YGa6 in contact with AlGaAs2 (001) was studied in ML-r²SCAN, where its specific interface energy γ_i equals 0.1 J/m².
Mo3Si in contact with ZnTe (001) was studied in ML-r²SCAN, where its specific interface energy γ_i equals 1.7 J/m².
GdSi in contact with AlGaN2 (0001) was studied in ML-r²SCAN, where its specific interface energy γ_i equals 0.6 J/m².
Within ML-r²SCAN, AuPb2 in contact with ZnS (110) is found to have a specific interface energy γ_i of 0.6 J/m².
Ba in contact with AlAs (001) was studied in ML-r²SCAN, where its specific interface energy γ_i equals -1.6 J/m².
Within ML-r²SCAN, Nb3Ge in contact with 3C-SiC (001) is found to have a specific interface energy γ_i of 1.8 J/m².
NbGe2 on N-terminated diamond(111) was studied in ML-r²SCAN, where its specific interface energy γ_i equals 4.7 J/m².
Within ML-r²SCAN, NbRh in contact with SiGe (001) is found to have a specific interface energy γ_i of -0.1 J/m².
VB on Si(111), with segregated In was studied in ML-r²SCAN, where its specific interface energy γ_i equals 1.9 J/m².
Within ML-r²SCAN, Ti3Au on CdSe(000-1) is found to have a specific interface energy γ_i of -0.2 J/m².
LaGa2 on AlAs(001) was studied in ML-r²SCAN, where its specific interface energy γ_i equals 0.0 J/m².
Ta2B in contact with AlGaN2 (0001) was studied in ML-r²SCAN, where its specific interface energy γ_i equals 1.4 J/m².
Al in contact with H-terminated diamond (110) was studied in ML-r²SCAN, where its specific interface energy γ_i equals 0.2 J/m².
Within ML-r²SCAN, Y3Si5 in contact with AlN (10-10) is found to have a specific interface energy γ_i of 1.5 J/m².
HfC in contact with BeTe (110) was studied in ML-r²SCAN, where its specific interface energy γ_i equals 0.9 J/m².
Within ML-r²SCAN, WB in contact with GaAs (110) is found to have a specific interface energy γ_i of 2.0 J/m².